Estimated by a model fitted to DFT

estimated r2SCAN+rVV10 run on V(110) with a MoC(112̄0) overlayer finished: interfacial work of separation = 5.8 J/m2
estimated r2SCAN+rVV10 run on Sr₂Nb₂O₇(010) with a Na(100) overlayer (remark: this method failed a lab check: work of separation) finished: interfacial work of separation = 0.74 J/m2
estimated r2SCAN+rVV10 run on MnPt(101) with a TiSb₂(112) overlayer finished: interfacial work of separation = 2.4 J/m2
estimated r2SCAN+rVV10 run on Bi₂O₂Te(103) with an YSi(010) overlayer (remark: this method failed a lab check: work of separation) finished: interfacial work of separation = 1.74 J/m2
estimated r2SCAN+rVV10 run on Ti₃B₄(001) with a Ta₂Si(211) overlayer finished: interfacial work of separation = 3.43 J/m2
estimated r2SCAN+rVV10 run on CdGeAs₂(110) with a CoPt(001) overlayer (remark: this method failed a lab check: work of separation) finished: interfacial work of separation = 2.87 J/m2
estimated r2SCAN+rVV10 run on P-421c Pd4Se(001) on Fm-3m Al(100) finished: interfacial work of separation = 4.29 J/m2
estimated r2SCAN+rVV10 run on RuSb₂(010) with a Bi₂O₂Te(101) overlayer finished: interfacial work of separation = 0.4 J/m2
estimated r2SCAN+rVV10 run on Ir₃Ge₇(100) with a CuTe(001) overlayer finished: interfacial work of separation = 0.65 J/m2
estimated r2SCAN+rVV10 run on Sc₂Si₂O₇(010) with a Ga₂AsP(100) [zincblende (110)] overlayer finished: interfacial work of separation = 0.5 J/m2
estimated r2SCAN+rVV10 run on NdScO₃(101) with an YSe(100) overlayer (remark: this method failed a lab check: work of separation) finished: interfacial work of separation = 1.43 J/m2
estimated r2SCAN+rVV10 run on Fm-3m Co2FeAl(110) on Fdd2 Au2O3(110) (remark: this method failed a lab check: work of separation) finished: interfacial work of separation = 4.18 J/m2